Values estimated by a neural network for possibly hypothetical materials

When Sr4GeTe2 (Pnma) is calculated with ML-r2SCAN and r2SCAN+rVV10, the εs is 17.0.
When ScNb3O6 (P63/mcm) is calculated with ML-r2SCANh, the εs is 14.0.